Estimates, from a fitted model

ML-estimated total thermal conductivity [W/(cm K)]:
Si3N3.339B0.371O0.22: 0.224
Ba4HoB3O10: 0.0154
RbAg5Te3 (P42/mnm): 0.00190
Ni4SnIn: 0.198
Ca1.004Mg0.982Fe0.011Mn0.003C2O5.4S0.6: 0.0426
Si2Sn12MoBr4O28: 0.0336
CsCo2Sb2: 0.083
GaGeTe3: 0.0104